NbRu (101) on BiNbO4 (010)
functional: ML-r²SCAN+rVV10
remark: this method failed a lab check
work of separation per unit area: 2.08 J/m2